{"formula": "TiRh2Pd", "sg": "Pm", "xc": "ML-r2SCAN meta-GGA", "plasma frequency [eV]": 4.40}
{"formula": "In5Ni2Zr2Ti2", "sg": "P2/m", "xc": "ML-r2SCAN meta-GGA", "plasma frequency [eV]": 2.53}
{"formula": "Bi2SnAgRb", "sg": "P3m1", "xc": "ML-r2SCAN meta-GGA", "plasma frequency [eV]": 1.90}
{"formula": "AgInZn2Y", "sg": "C2/c", "xc": "ML-r2SCAN meta-GGA", "plasma frequency [eV]": 4.91}
{"formula": "In4Si", "sg": "P21/m", "xc": "ML-r2SCAN meta-GGA", "plasma frequency [eV]": 6.99}
{"formula": "MgTa2Nb2Ge2Pt8", "sg": "Pnnm", "xc": "ML-r2SCAN, from the Fermi surface", "mean plasma frequency [eV]": 3.28}
{"formula": "CrPt3Zn2", "sg": "C2/m", "xc": "ML-r2SCAN meta-GGA", "plasma frequency [eV]": 2.73}
{"formula": "InY4N3", "sg": "Cmcm", "xc": "ML-r2SCAN meta-GGA", "plasma frequency [eV]": 3.15}
{"formula": "GaPt4Ba2As3", "sg": "P-4m2", "xc": "ML-r2SCAN meta-GGA", "plasma frequency [eV]": 4.06}
{"formula": "Sc2PdMg", "sg": "Fm-3m", "xc": "ML-r2SCAN meta-GGA", "plasma frequency [eV]": 4.23}
{"formula": "Y16Sc2Al3V9", "sg": "R-3m", "xc": "ML-r2SCAN meta-GGA", "plasma frequency [eV]": 1.33}
{"formula": "LiAu3Ga", "sg": "P213", "xc": "ML-r2SCAN meta-GGA", "plasma frequency [eV]": 4.13}
{"formula": "Cu3C6S11", "sg": "Fmmm", "xc": "ML-r2SCAN meta-GGA", "plasma frequency [eV]": 1.25}
{"formula": "RhSc3B2", "sg": "Pmmm", "xc": "ML-r2SCAN meta-GGA", "plasma frequency [eV]": 3.62}
{"formula": "Ba2PdZn5", "sg": "Cmcm", "xc": "ML-r2SCAN meta-GGA", "plasma frequency [eV]": 3.04}
{"formula": "Y3Mn8Al3AgGe3", "sg": "P-62m", "xc": "ML-r2SCAN meta-GGA", "plasma frequency [eV]": 1.71}
{"formula": "Bi4Sr3", "sg": "Cmcm", "xc": "ML-r2SCAN+rVV10", "plasma frequency [eV]": 1.93}
{"formula": "In3Fe", "sg": "Pm-3m", "xc": "ML-r2SCAN, from the Fermi surface", "mean plasma frequency [eV]": 3.40}
{"formula": "La3Cu4Sn4", "sg": "Immm", "xc": "ML-r2SCAN meta-GGA", "plasma frequency [eV]": 2.77}
{"formula": "Al3Au4Hf", "sg": "R-3m", "xc": "ML-r2SCAN meta-GGA", "plasma frequency [eV]": 5.08}
{"formula": "Ni6Fe5Ga5LaBa", "sg": "P3m1", "xc": "ML-r2SCAN meta-GGA", "plasma frequency [eV]": 3.17}
{"formula": "HfIrAs", "sg": "P-3m1", "xc": "ML-r2SCAN meta-GGA", "plasma frequency [eV]": 2.30}
{"formula": "ZnCuTi2", "sg": "P4mm", "xc": "ML-r2SCAN meta-GGA", "plasma frequency [eV]": 3.77}
{"formula": "GaRh2Zr2", "sg": "Immm", "xc": "ML-r2SCAN meta-GGA", "plasma frequency [eV]": 4.26}
{"formula": "IrNi3Sb4", "sg": "Pm", "xc": "ML-r2SCAN, from the Fermi surface", "mean plasma frequency [eV]": 4.27}
{"formula": "Co3Pu4Ce", "sg": "P4/mbm", "xc": "ML-r2SCAN meta-GGA", "plasma frequency [eV]": 1.92}
{"formula": "Zn2Sc4N", "sg": "Fd-3m", "xc": "ML-r2SCAN meta-GGA", "plasma frequency [eV]": 1.50}
{"formula": "Pd2ZnVMg", "sg": "Cm", "xc": "ML-r2SCAN meta-GGA", "plasma frequency [eV]": 2.72}
{"formula": "NiYC", "sg": "P42/mmc", "xc": "ML-r2SCAN meta-GGA", "plasma frequency [eV]": 3.67}
{"formula": "Ca11Zn6Ag3SnPd3", "sg": "R-3m", "xc": "ML-r2SCAN meta-GGA", "plasma frequency [eV]": 2.95}
{"formula": "PdFe3Ti4", "sg": "P4/mmm", "xc": "ML-r2SCAN meta-GGA", "plasma frequency [eV]": 4.24}
{"formula": "Ba3NiMg2In3", "sg": "P-62m", "xc": "ML-r2SCAN meta-GGA", "plasma frequency [eV]": 2.84}